# Properties predicted by machine learning for possibly hypothetical materials (not calculations)

Calculations on the interchange of one Li atom and one S atom in Li2YS3 (No. 2) (charge: 0) with ML-r²SCAN+rVV10 yield a swap energy ΔE_swap for two nearby atoms of 2.30 eV.
Calculations on Ba2Pa4Te5Se5 (No. 55) with ML-PBEsol + spin-orbit coupling yield an intrinsic resistivity at 300 K of 210 μΩ cm.
Calculations on Mg3O2F2 (P21/c) with ML-r²SCAN and HSE06 yield a static ε_r of 7.9.
With ML-r²SCAN, we obtain for Li9NiB6 (No. 87) a ħω_p of 2.98 eV.
With ML-r²SCAN+rVV10 with HSE06 band edges, we obtain for tetragonal IrO2(110) deposited on tetragonal AgGaTe2(110) (remark: this method failed a lab check) a Schottky barrier Φ_n of 0.65 eV.
Calculations on the (1-10) surface of LaScSe6 (P-1) with an ML model of the study of adsorption in HSE06+D4 (starting from r²SCAN+rVV10's structures) yield an E_ads of CO (HSE06+D4) of -0.43 eV.
Calculations on Ba2VAu4Sb3 (P-4m2) with ML-r²SCAN yield an E_form of -0.62 eV per atom.
With ML-r²SCAN+rVV10, we obtain for Tl(0001) on YVO4(100) (zircon structure) (remark: this method failed a lab check) a work of separation of 0.45 J m⁻².
Calculations on the (132) surface of Ga5P3Se3 (Pmm2) with ML-r²SCAN+rVV10 yield a surface energy per unit area of 0.84 J m⁻².
With ML-r²SCAN+rVV10, we obtain for the (10-11) face of Y4Bi3 (No. 166) a vacuum work function of 3.26 eV.
With ML-r²SCAN+rVV10, we obtain for Si–P glass (90 at.% Si and 10 at.% P, 2.244 g/cc) (remark: a learned potential made the glass) a per-atom formation energy of 0.22 eV per atom.
Calculations on PbC4N6 (No. 62) with ML-r²SCAN yield a G of 7.8 GPa.